Neural-network predictions for real and hypothetical materials

Compound, Space group, Case, Functional, Result
SmS, No. 225, -, ML-r²SCAN, energy of zero-point lattice vibrations 33.5 meV atom⁻¹
Sc5DyRh6, Immm, -, ML-r²SCAN, maximum plasma frequency 4.63 eV
Sn2Mn3S2, No. 166, -, ML-r²SCAN, absorption cross section per unit volume of a small sphere in water from 400 to 700 nm 18.3 μm²/μm³
PtCo2Zn2, No. 127, -, ML-r²SCAN, absorption cross section per unit volume of a small sphere in water from 400 to 700 nm 15.3 μm²/μm³
Nb2BaAs2, No. 139, -, ML-r²SCAN, hydrostatic bulk modulus 78 GPa
Sn3P4, P-43m, -, ML-r²SCAN, hole density-of-states effective mass 3.51 mₑ
Rh5HfSc2B2, No. 127, -, ML-r²SCAN, mean sound speed 3.63 km/s
CaTiSn2O6, C2/c, -, ML-r2SCAN+U, C44 38.9 GPa
VTiSiO5, No. 15, -, ML-r2SCAN+U, vl 8.53 km/s
GaTaSi3F18, No. 173, -, ML-r²SCAN, first-order pressure coefficient of the electronic gap -113 meV/GPa
ScNiSb, F-43m, -, ML-r²SCAN, mean-field critical temperature 32 K
GdMg3B8F32, No. 2, -, ML-r2SCAN+rVV10 shifted to the HSE06 gap, optical anisotropy Δn in the long-wavelength limit 0.0085
Co3Si6Ni2Ru, No. 25, -, ML-r²SCAN, interband imaginary permittivity ε″ at 1.25 eV 17.7
PdAsS, P21/c, at 300 K, ML-r²SCAN, median velocity of the phonons responsible for heat conduction 2.51 km/s
Ca5Zn2, Ibam, -, ML-r²SCAN, ε′(633 nm) -8.8
C9H14CdN3LiO10, P-1, -, ML-r2SCAN + spin-orbit coupling, r2SCAN Eg w/ SOC 4.54 eV
Fe2RuPt3, Cmmm, -, ML-r²SCAN, logarithmic volume derivative of the magnetic moment 0.57
Pt2Eu3, No. 148, -, ML-r²SCAN, saturation magnetic polarisation Js 1.866 T
Rh2Ir4Mg6La3Sr3, No. 189, -, ML-r²SCAN, reflectance at a wavelength of 450 nm 53.8 %
ErSrBaGeN, No. 11, at 300 K, ML-r2SCAN+rVV10, median mean free path of heat carriers 19.1 nm
KGeBrF2, No. 11, -, ML-r2SCAN + spin-orbit coupling, conduction-electron spin splitting 0.0 meV
Ge3S2Se, P3m1, -, ML-r2SCAN+rVV10 and r2SCAN, hole-polaron binding energy Eb 17.8 meV
Fm-3m MgO(100) on Pbam Ca2SnO4(010), -, -, ML-r2SCAN+rVV10 with HSE06 band edges, electron barrier from Ca2SnO4 into MgO 2.39 eV
TaNbVAsO10, P21/m, -, ML-r2SCAN shifted to the HSE06 gap, optical anisotropy Δn in the long-wavelength limit 0.091
RbNa2Ca2Cl7, I4/mmm, -, ML-r2SCAN shifted to the HSE06 gap, Vd 46.7
MoCaSr2O6, No. 12, -, ML-r²SCAN, non-SOC r2SCAN band gap 2.65 eV
NiCrAs3, No. 63, -, ML-r²SCAN, V/N 16.0 Å^3/atom
Mg6Ga10Sn2Au3, I4/mmm, -, ML-r²SCAN, interband imaginary permittivity ε″ at 5 eV 3.10
GeSeS, I213, -, ML-r2SCAN+rVV10, mean phonon frequency 194 1/cm
C4H4CoN2O6Mn2, No. 15, -, ML-r2SCAN+rVV10 shifted to the HSE06 gap, Vd 35.1
SrK4P2S8, No. 72, at 300 K, ML-r2SCAN+rVV10, median mean free path of heat carriers 6.0 nm
InGaCu2S3, C2/m, -, ML-r2SCAN+D4, Young's modulus of elasticity 66 GPa